crystal & functional & interface energy E$_{int}$ [J m⁻²] \\
\hline
ZnTe(110)/ScB$_{12}$ interface & ML-DFT-r2SCAN & 1.72 \\
Ge(100)/AuPb$_2$ interface & ML-DFT-r2SCAN & 0.62 \\
GaP(100)/ScPt$_3$ interface & ML-DFT-r2SCAN & 0.50 \\
InAs(100)/ErSb interface & ML-DFT-r2SCAN & -0.01 \\